All values below are estimates from a machine-learned model of what the named method would give, not calculations or measurements. Some random noise has been added.

Estimated r2SCAN predicts the segregation energy (negative when the best interface site is more stable than a site inside the semiconductor) for a substitutional Al atom at the buried interface of V5Si3-covered SiGe(110) (remark: an idealized interface) to be -1.3 eV.
Using estimated HSE06, we find that the trap binding energy (last interstitial only, all species neutral, positive if trapped) for a single In4V defect in elemental silicon after capturing an interstitial Zn atom is 1.78 eV.
In estimated r2SCAN, the energy of segregation (dopant at the optimal interface site minus dopant in the semiconductor) associated with the Te-on-Si substitution at the junction of TiIr and Si(100) (remark: an idealized interface) is -1.46 eV.
The predicted relaxed work of separation (impurity left on the energetically preferred surface) for rock salt-structured TaN(001) covered first with an amount of F equivalent to 0.60 ML and then with Cr(110) (remark: not checked against measurements), using estimated r2SCAN, is about 1.1 J m⁻².
Applied to interstitial Nb trapped by a vacancy whose nearest neighbours include two P in diamond-cubic Ge (Fd-3m) (remark: all defects neutral), estimated HSE06 gives the binding energy of the added interstitial as 3.12 eV.
The value we adopt for the estimated HSE06 binding energy of the complex for neutral defects (positive means attraction) of a Li_{Ge}-Pt_{Si} pair in zinc-blende SiGe (F-43m, chemically ordered alloy) is 2.71 eV.
The entry for Sn on the Ge sublattice where YPd3 meets Ge(100) (remark: an idealized interface) records the estimated r2SCAN segregation energy per dopant atom as about -0.4 eV.
